| Formula | Space group | Case | Functional | Remark | Result |
|---|---|---|---|---|---|
| (1 0 0) Sr<sub>3</sub>IrO<sub>6</sub> surface | Amm2 | from the bulk band edges | ML-r²SCAN | - | E<sub>vac</sub> − E<sub>VBM</sub> 3.3 eV |
| a-La<sub>0.94</sub>Zn<sub>0.06</sub>O<sub>1.47</sub> | - | - | ML-r2SCAN+rVV10 | a learned potential made the glass | formation energy E<sub>f</sub> -3.5 eV/atom |
| (1 -2 1) Cu<sub>2</sub>Ni<sub>7</sub>O<sub>9</sub> surface | P-1 | from the bulk band edges | ML-HSE06 | - | E<sub>vac</sub> − E<sub>VBM</sub> 5.4 eV |
| hexagonal Ru<sub>7</sub>B<sub>3</sub>(11-20) contact on tetragonal MgTa<sub>2</sub>O<sub>6</sub>(101) | - | - | ML-r2SCAN+rVV10 with HSE06 band edges | this method failed a lab check | n-type Schottky barrier height 1.1 eV |
| C10H4Cl6N2 | Pm | - | ML-HSE06 with spin-orbit coupling where it matters, averaged at 300 K | - | average hole effective mass (HSE06) 5 m_0 |
| SrGa<sub>4</sub>Ni<sub>9</sub>Sb<sub>2</sub> | P1 | - | ML-r2SCAN+rVV10 | - | estimated bandgap 0.0 eV |
| La<sub>2</sub>AgSi | Cmcm | - | ML-r2SCAN+rVV10 | - | estimated bandgap 0.0 eV |
| Na<sub>4</sub>ReN<sub>3</sub> | Cc | - | ML-r²SCAN | - | elastic shear modulus 21 GPa |
| Tl<sub>2</sub>Sn<sub>2</sub>TeO<sub>9</sub> | P3m1 | - | ML-r2SCAN+rVV10 | - | estimated bandgap 0.5 eV |
| PbSnO3/LaScO3 on YInO3(001) | - | - | an ML model of a dielectric-dependent hybrid + spin-orbit coupling | this method failed a lab check | valence band offset ΔE<sub>v</sub> (positive if lower in the second layer) 0.5 eV |
| AcPd<sub>3</sub>Al<sub>2</sub> | P6<sub>3</sub>/mmc | - | ML-r²SCAN | - | enthalpy of formation -0.9 eV/atom |
| SrIn<sub>2</sub>NiO<sub>5</sub> | Immm | - | ML-r2SCAN+U | - | hole effective mass m<sub>h</sub>* 1.3 m_0 |
| Sr<sub>3</sub>LaNi<sub>2</sub>O<sub>8</sub> | Amm2 | - | ML-r²SCAN | - | elastic shear modulus 74 GPa |
| BiAlAs2 | P-4m2 | - | ML-r²SCAN | without LO-TO splitting | highest optical phonon frequency at Γ 344 1/cm |
| KDyS<sub>2</sub> | R-3m | Zr<sub>Dy</sub> | ML-DD-RSH-CAM | further charges may be stable; 4f levels left out | charge-state transition level (0/-1) referenced to the VBM 3.9 eV |
| interface of Ge with Si<sub>1−x</sub>Ge<sub>x</sub> (x = 0.71875), pseudomorphic on Si<sub>0.5</sub>Ge<sub>0.5</sub>(001) | - | - | ML-HSE06 + spin-orbit coupling | this method failed a lab check | valence band offset ΔE<sub>v</sub> (positive if lower in the second layer) 0.3 eV |